Estimated by a model fitted to DFT

Crystal, Symmetry, System, Functional, Result
rock-salt MgO, -, vacancy left by a missing Mg atom adjacent to Re at a site normally held by Mg, ML-HSE06, binding energy with the Fermi level at the valence band's top 0.63 eV
silicon, -, Bi_Si substitution paired with a Fe atom at an interstitial site, surrogate HSE06, complex binding energy for total charge 0 0.09 eV
InGaZnO4, P2/m, "complex of beryllium substituting for zinc and scandium in place of one gallium atom, an ordered alloy", ML-HSE06, binding energy (positive if they attract) (Be_Zn(0) + Sc_Ga(0) → Be_Zn–Sc_Ga(0)) 0.11 eV
bixbyite In2O3, -, 1NN complex of W substituting for In with the Ba_In substitutional defect, ML-HSE06, binding energy (positive if they attract) (Ba_In(-1) + W_In(+3) → Ba_In–W_In(+2)) 1.31 eV
wurtzite GaN, -, S-on-N substitution in the first coordination shell of As substituting for Ga, ML-estimated HSE06, binding energy (attraction positive) for As_Ga(0) + S_N(+1) → As_Ga–S_N(+1) 0.57 eV
θ-Al2O3, -, complex of substitutional C on the O site and a single Ga atom replacing Al at nearest-neighbour separation, estimated HSE06, complex binding energy with E_F at the valence band's top 0.14 eV
ferroelectric orthorhombic HfO2, -, Sn on Hf's site next to interstitial H, surrogate HSE06, binding energy for Sn_Hf(-2) + H_i(-1) → Sn_Hf–H_i(-3) 0.32 eV
monoclinic ZrO2, -, complex of Ge in place of one Zr atom and Te in place of one O atom, surrogate HSE06, binding energy for E_F pinned at mid-gap 1.63 eV
HfZrO4, Pc, "one W atom in place of a host Hf atom immediately neighbouring C on the Zr sublattice, an ordered alloy", ML-HSE06, binding energy (attraction positive) for C_Zr(-2) + W_Hf(-2) → C_Zr–W_Hf(-4) 0.92 eV
α-quartz SiO2, P3221, complex of substitutional barium on the silicon sublattice and a fluorine atom at an interstitial site, surrogate HSE06, binding energy (positive if they attract) (Ba_Si(+1) + F_i(+1) → Ba_Si–F_i(+2)) 2.26 eV
zinc-blende GaAs, -, Fe_i defect adjacent to substitutional In on the Ga site, ML-estimated HSE06, binding energy in the neutral charge state 0.03 eV
3C-SiC, -, Pt at a site normally held by C and S occupying one C site on neighbouring sites, estimated HSE06, binding energy (positive if they attract) (between neutral defects) 1.98 eV